Machine-learning estimates, not calculations

SrHfO3(001) [Pnma] grown on MgRh2O4(110) [Fd-3m]
functional: surrogate r2SCAN+rVV10
ideal work of separation: 3.05 J/m2

Rh(110) [Fm-3m] grown on SrS(100) [Fm-3m]
functional: surrogate r2SCAN+rVV10
remark: this method failed a lab check: work of separation
ideal work of separation: 1.46 J/m2

Ba(110) on ZrO2(111) (baddeleyite structure)
functional: surrogate r2SCAN+rVV10
remark: this method failed a lab check: a work of adhesion's change between two substrates
ideal work of separation: 0.96 J/m2

WN(0001) [P-6m2] grown on Cu3Al(021) [Pmmn]
functional: surrogate r2SCAN+rVV10
ideal work of separation: 4.7 J/m2